Machine-learning estimates, not calculations

surrogate HSE06 gives the first-neighbour pair formed by substitutional Y on the Hf site and the In-on-Hf substitution in hafnon (HfSiO4) a complex binding energy, In_Hf(0) + Y_Hf(0) → In_Hf–Y_Hf(0) of 0.34 eV.

ML-predicted HSE06 gives a single Al interstitial next to Ga at a site normally held by Al in wurtzite AlN a fixed-charge binding energy (q = -1) of 0.55 eV.

surrogate HSE06 predicts that the Fe_Si-V_N pair in sinoite (Si2N2O) has a complex binding energy with E_F at the conduction band's bottom of -0.42 eV.

ML-HSE06 gives a nearest-neighbor pair of interstitial H and a B_C substitution in diamond a pair binding energy for a Fermi level at the valence band's top of 2.07 eV.

ML-estimated HSE06 gives substitutional P on the O sublattice paired with substitutional Si on the Y sublattice in cubic Y2O3 a binding energy for all-neutral constituents of 4.08 eV.

ML-HSE06 gives the Cl_As-Zr_B complex in c-BAs a charge-neutral pair binding energy of 1.23 eV.

ML-estimated HSE06 gives the first-neighbour pair formed by one Fe atom in an interstitial position and a single O vacancy in corundum (Al2O3) a binding energy for v_O(+2) + Fe_i(+1) → v_O–Fe_i(+3) of 0.04 eV.

surrogate HSE06 gives As on Ga's site next to W on Zn's site in InGaZnO4 in P2/m (an ordered alloy) a binding energy (positive if they attract) (As_Ga(0) + W_Zn(+2) → As_Ga–W_Zn(+2)) of 0.23 eV.